AsSO5 [P212121, No. 19] was studied in ML-r²SCAN, where its average electron effective mass equals 1.07 m0.
Within ML-r²SCAN, Cs2KScH6 [Fm-3m] is found to have an average electron effective mass of 0.84 m0.